Estimates, from a fitted model

# ML-estimated bulk modulus K [GPa]; ML-estimated Debye temperature θ_D [K]
Mn₄Ge₂O [No. 227], 96, 355
In₂V₂Al, 110, 373
AgSe, 40.8, 152
B₂Ru₂O₇, 209, 635
NaBiSi3O8, 59, 405
I7Ru3, 20.2, 134
Fe₀.₉₂Ni₀.₀₈, 148, 426
Ni₃.₀₄Ti₀.₂₂Al₀.₆₆Ta₀.₀₈, 192, 475
SnK₄Br₆ [No. 167], 12.3, 143
La₅Ti₁.₂₅Si₃.₇₅O₁₇.₀₅, 123, 459
Tl₁₄Se₅, 26.5, 102
Ru₀.₉₉S₂I₀.₀₁, 191, 542
KOs₄Sb₁₂, 100, 252
Ni₂Hf₅, 118, 204
B₄Te, 104, 576
Hf₀.₀₄Ti₀.₉₆, 105, 381